Estimates from a network trained on simulations (not simulated directly):

formula  space group  theory  electron effective mass [m_e]
Li2La2O2TeSe  P4mm  ML-DFT-r2SCAN  0.73
ordered AlAs0.875P0.125  I-43m, #217  ML-DFT-r2SCAN  0.35
ordered In0.5Al0.5F2  Cc, #9  ML-DFT-r2SCAN  0.77
Mg3O8SiY2  C2/m, #12  ML-DFT-r2SCAN  0.54
SrAgP  F-43m  ML-DFT-r2SCAN  0.123
C8H14CaCl2N6O4  P-1  ML-r²SCAN+rVV10  8.8
Sr9MnCo4Si8O33  C2/c  ML-r²SCAN+U  23.3
Br6K2Se  Fm-3m, #225  ML-r²SCAN+rVV10  0.35
Ba2CaZn3Si3O12  Pmn21  ML-DFT-r2SCAN  0.46
LaO6SbSi  P312, #149  ML-DFT-r2SCAN  0.66
Cs3AsTe3  C2/m  ML-r²SCAN+rVV10  1.07
BaSe6Si4Sr7  P21/m, #11  ML-DFT-r2SCAN  0.62
CdCl4Li2  Fd-3m, #227  ML-r²SCAN+rVV10  0.47
Br4H10Pb4S2Se  P-1, #2  ML-r²SCAN+rVV10  0.56
Cl2Cs2F4Mo  C2/m, #12  ML-r²SCAN+U  31
BClH4Na2  P4/nbm, #125  ML-r²SCAN+rVV10  0.57